A fitted model's guesses for known or invented materials.

Calculations on a neutral Ge vacancy in Ag2GeF6 [P42/mnm] (Ge-rich) with ML-r²SCAN yield a formation energy of 10.52 eV.
With ML-r²SCAN, we obtain for V_{N}[0] in CN2Ta3 [P-62m] (nitrogen-rich environment) a formation energy of 3.09 eV.
With ML-r²SCAN, we obtain for V_{N}[0] in calcium cyanate (CaC2O2N2) [Cc] (nitrogen-rich environment) a formation energy of 3.23 eV.
With ML-r²SCAN, we obtain for V_{Y}[0] in Ge2IrY [Immm] (yttrium-rich environment) a formation energy of 4.16 eV.
Calculations on a neutral S vacancy in Ba2HfTiS6 [Fm-3m] (S-rich) with ML-r²SCAN yield a formation energy of 1.57 eV.
With ML-r²SCAN, we obtain for V_{Co}[0] in CoLiPd2 [P4/mmm] (cobalt-rich environment) a formation energy of 1.01 eV.
With ML-r2SCAN+rVV10, we obtain for V_{H}[0] in AgB6H8O4 [C2/c] (hydrogen-rich environment) a formation energy of 1.70 eV.
Calculations on V_{S}[0] in FeSSe [P21/c] (sulfur-rich environment) with ML-r²SCAN yield a formation energy of 3.20 eV.